{"formula": "PSiYOx glass (P:Si:Y = 52:26:22)", "xc": "ML-r2SCAN+rVV10", "remark": "a learned potential made the glass", "Young's modulus [GPa]": 61}
{"formula": "amorphous Al82Nb13Sc5 oxide", "xc": "ML-r2SCAN+rVV10", "remark": "a learned potential made the glass", "Young's modulus [GPa]": 150}
{"formula": "germanium zinc oxide glass (Zn/(Ge+Zn) = 0.2)", "xc": "ML-r2SCAN+rVV10", "remark": "a learned potential made the glass", "Young's modulus [GPa]": 53}
{"formula": "Sb–Se glass (63 at.% Sb and 37 at.% Se)", "xc": "ML-r2SCAN+rVV10", "remark": "a learned potential made the glass", "Young's modulus [GPa]": 25.8}
{"formula": "Al-Sc-Si-Hf-O-N glass (cation ratio Al:Sc:Si:Hf = 50:31:11:8, N/(N+O) = 0.5)", "xc": "ML-r2SCAN+rVV10", "remark": "a learned potential made the glass", "Young's modulus [GPa]": 167}
{"formula": "SiInGeOx glass (Si:In:Ge = 54:31:15)", "xc": "ML-r2SCAN+rVV10", "remark": "a learned potential made the glass", "Young's modulus [GPa]": 70}
{"formula": "Ge–Sb–Se–S glass (40 at.% Ge, 18 at.% Sb, 13 at.% Se and 29 at.% S)", "xc": "ML-r2SCAN+rVV10", "remark": "a learned potential made the glass", "Young's modulus [GPa]": 33.8}
{"formula": "Bi–W–N–H glass (58 at.% Bi, 25 at.% W, 7 at.% N and 10 at.% H, 2.366 g/cc)", "xc": "ML-r2SCAN+rVV10", "remark": "a learned potential made the glass", "Young's modulus [GPa]": 58}